Estimates from a network trained on simulations for real and hypothetical materials (not calculations):

Calculations on Ni and Bi on each other's sites in Ni3Bi4 in Fd-3m (charge: 0) with ML-r2SCAN yield a formation energy of a close antisite pair of 2.9 eV. With ML-r²SCAN+rVV10 with HSE06 band edges, we obtain for R-3m CsICl2(01-12) on P-4m2 AlInAs2(100) [zincblende (110)] a barrier height for holes going from the film to the substrate of -1.2 eV. With ML-r²SCAN+rVV10, we obtain for amorphous aluminum silicon oxynitride (Si/(Al+Si) = 0.4, N/(N+O) = 0.4) (remark: a learned potential made the glass) a density (d) of 3.0 g/cm3. With ML-HSE06, we obtain for interstitial Li in SrS in Fm-3m (remark: further charges may be stable) a (1+/0) thermodynamic transition level above the valence band edge of 3.4 eV. Calculations on a film of crystalline V3HfC4 on amorphous zirconia, with 2 O/nm² at the interface with ML-r2SCAN (remark: a learned potential made the glass) yield an unrelaxed interfacial separation energy per unit area of 3.7 J/m^2. With ML-r²SCAN+rVV10 with HSE06 band edges, we obtain for aluminum arsenide (100) covered by titanium aluminide (110) (remark: this method failed a lab check) an n-type SBH of 1.1 eV. Calculations on a (001)-oriented surface of orthorhombic Y2Ga3Si in Pmm2, No. 25 with ML-RPBE yield an E_ads(H) from RPBE of -0.3 eV. Calculations on cubic CaMgSe2 in Fd-3m, No. 227 with ML-r²SCAN+rVV10 yield an average lattice thermal conductivity κ_L at 300 K without isotope scattering (Boltzmann transport equation, r2SCAN) of 5 W/(m·K).